Estimated by a model fitted to DFT

| Formula | Space group | Case | Functional | Remark | Result |
|---|---|---|---|---|---|
| m-zirconium dioxide | - | vanadium at an interstitial site complexed with Hf incorporated on the Zr sublattice | surrogate DFT-HSE06 | shallow levels aren't counted | trap level E_t − E_v (+1/0) 4.03 eV |
| AlN | P63mc | C migration by the interstitial mechanism, wurtzite, charge 0 | ML-predicted DFT-HSE06 | - | migration barrier 1.78 eV |
| cubic yttria | Ia-3 | Sc-Fe pair (Sc_Y–Fe_Y) | ML-predicted DFT-HSE06 | shallow levels aren't counted | trap level E_t − E_v (+3/+2) 0.13 eV |
| monoclinic HfO2 | P21/c | interstitial Cu next to interstitial vanadium (V, which isn't a vacancy) | surrogate DFT-HSE06 | shallow levels aren't counted | trap level E_t − E_v (+1/0) 4.45 eV |
| rutile germania | - | H-La pair (H_i–La_Ge) | surrogate DFT-HSE06 | - | binding energy of the complex (isolated defects minus complex) for E_F at the VBM 0.22 eV |
| zinc blende gallium(III) arsenide | F-43m | Fe hopping between interstitial positions, charge state +2 | surrogate DFT-r2SCAN | - | migration barrier 0.57 eV |
| 4H-silicon carbide | - | Cu-Ga pair (Cu_i–Ga_Si) | ML-predicted DFT-HSE06 | - | binding energy of the complex (isolated defects minus complex) for (Ga_Si-Cu_i) (q = 0) from Ga_Si (q = -1) + Cu_i (q = +1) 0.8 eV |
| α-Al2O3 | R-3c | Cl on O's site next to interstitial Mn | ML-DFT-HSE06 | - | binding energy of the complex (isolated defects minus complex) for neutral defects 1.92 eV |
| diamond cubic Si | Fd-3m | interstitial C next to interstitial Co | ML-estimated DFT-HSE06 | - | binding energy of the complex (isolated defects minus complex) for E_F at the VBM 0.66 eV |
| cubic diamond (carbon) | - | N-Ti pair (N_i–Ti_C) | surrogate DFT-HSE06 | - | binding energy of the complex (isolated defects minus complex) for (Ti_C-N_i) (q = 0) from Ti_C (q = 0) + N_i (q = 0) 1.47 eV |
| boron nitride | F-43m | Be-Nb pair (Be_i–Nb_B) | ML-DFT-HSE06 | shallow levels aren't counted | trap level E_t − E_v (0/−1) 5.24 eV |
| ZB indium(III) phosphide | - | Co-Si pair (Co_i–Si_In) | estimated DFT-HSE06 | - | binding energy of the complex (isolated defects minus complex) for E_F at the VBM -0.57 eV |
| rock salt zirconium mononitride | Fm-3m | Mg–vacancy pair moving on the N sublattice | ML-predicted DFT-r2SCAN | - | migration barrier 4.14 eV |
| zinc-blende GaP | F-43m | As on P's site next to interstitial Co | estimated DFT-HSE06 | - | binding energy of the complex (isolated defects minus complex) for E_F at the CBM 0.15 eV |
| 2H-WSe2 | P63/mmc | Mg on W's site next to a vacancy of Se | estimated DFT-HSE06 | - | binding energy of the complex (isolated defects minus complex) for (Mg_W-V_Se) (q = 0) from Mg_W (q = 0) + V_Se (q = 0) 1.43 eV |
| 2H-tungsten disulphide | P6_3/mmc | Mo-Li pair (Mo_W–Li_W) | ML-estimated DFT-HSE06 | - | binding energy of the complex (isolated defects minus complex) for (Li_W-Mo_W) (q = -2) from Li_W (q = -2) + Mo_W (q = 0) 0.04 eV |
| zinc blende ZnTe | - | Nb-Cu pair (Nb_Zn–Cu_Zn) | ML-DFT-HSE06 | shallow levels aren't counted | trap level E_t − E_v (−1/−2) 2.17 eV |
| hexagonal lanthana | P-3m1 | C hopping between interstitial positions, charge state +2 | ML-predicted DFT-r2SCAN | - | migration barrier 1.44 eV |
| wurtzite GaN | P63mc | In on Ga's site next to Ta on Ga's site | surrogate DFT-HSE06 | shallow levels aren't counted | trap level E_t − E_v (+2/+1) 2.5 eV |
| tetragonal STO | - | N-Zn pair (N_i–Zn_Sr) | ML-DFT-HSE06 | shallow levels aren't counted | trap level E_t − E_v (+3/+2) 0.97 eV |
| low quartz (silicon dioxide) | - | O-F pair (O_i–F_i) | ML-DFT-HSE06 | - | binding energy of the complex (isolated defects minus complex) for neutral defects 1.91 eV |
| rutile titania | P4_2/mnm | Be-Be pair (Be_Ti–Be_Ti) | ML-DFT-HSE06 | - | binding energy of the complex (isolated defects minus complex) for (Be_Ti-Be_Ti) (q = 0) from Be_Ti (q = 0) + Be_Ti (q = 0) 1.03 eV |
| β-gallium(III) oxide | C2/m | N hopping between interstitial positions, charge state -3 | estimated DFT-r2SCAN | - | migration barrier 1.85 eV |
| ordered Hf0.5Zr0.5O2 | Pc | Be-Ga pair (Be_i–Ga_O), modeled as an ordered alloy | ML-predicted DFT-HSE06 | - | binding energy of the complex (isolated defects minus complex) for E_F at midgap 0.51 eV |